Properties predicted by machine learning (not first-principles results):

compound  symmetry  method  lowest plasmon energy [eV]
AgAu₃Zr₄  R3̄m, no. 166  ML-DFT-r2SCAN  12.7
La₂Mn₂O₇Sr  I4/mmm, no. 139  ML-r2SCAN+U  5.5
B₂Rh₃Zn₂  Pbam, no. 55  ML-DFT-r2SCAN  18.8
Al₃Hf₃MnSi₂  P6̄2m, no. 189  ML-DFT-r2SCAN  18.3
Ba2Ir3PdAs4  P-4m2  ML-DFT-r2SCAN  14.2
CaPtSnY  F4̄3m, no. 216  ML-DFT-r2SCAN  12.4
Ba3ZnIn  R3m  ML-DFT-r2SCAN  8.2
NiSi₂Ti₄  Cmcm, no. 63  ML-DFT-r2SCAN  18.2
SnMoB  Cmcm  ML-DFT-r2SCAN  18.9
LaScGaAl  F-43m  ML-DFT-r2SCAN  13.0
CaGa₂Pd₂Y  P3̄m1, no. 164  ML-DFT-r2SCAN  12.1
La2Ga2In3  P-1  ML-DFT-r2SCAN  12.2